Estimates for ideal, clean interfaces

When AlNbO4 (110)/ZnTe (110) is calculated with ML-estimated r²SCAN+rVV10, the ideal work of separation is 0.47 J/m^2.